compound, space group, method, result
tetragonal TaCrFeO₆, No. 102, ML-r²SCAN+U, predicted volume deformation potential of the minimum direct band gap -1.45 eV
In₀.₀₆₂₅Al₀.₈₁₂₅Ga₀.₁₂₅As₀.₉₃₇₅Sb₀.₀₆₂₅/Ge heterojunction on a (001) MgS substrate, -, ML-HSE06 + spin-orbit coupling, predicted Eg(Ge) 0.68 eV
orthorhombic InErO₃, No. 36, ML-r²SCAN+rVV10, Debye temperature from the first moment of the phonon density of states 602 K
orthorhombic AlCu₂PdY, No. 44, ML-r²SCAN, reflectance at the dip 42.3 %
tetragonal PdCu₄Y₂Ge₃, No. 115, ML-r²SCAN, 33 component of the elastic stiffness tensor in Voigt notation 163 GPa
tetragonal Ga₅Zr₄, No. 139, ML-r²SCAN, ρ 7.10 g cm⁻³
Cs5Pu2F12, C2/m, ML-r²SCAN+U, Fermi-level density of states g(EF) in the presence of SOC 0.489 per eV per atom
orthorhombic LaSb₂, No. 62, ML-r²SCAN, largest intraband plasma frequency 3.18 eV
rhombohedral In₉V₂Al₂Hf₁₄, No. 166, ML-r²SCAN, Im ε_inter at ħω = 2 eV 21.4
trigonal Eu₂GeI₆, No. 162, ML-r²SCAN+rVV10, me* in the ab plane 0.75 mₑ
rhombohedral Ag₄CaSb₂, No. 166, ML-r²SCAN, density of states at the Fermi level 0.139 per eV per atom
rhombohedral BiRbNa₂Br₆, No. 146, ML-r²SCAN+rVV10, effective mass of holes in the a–b plane 9.2 mₑ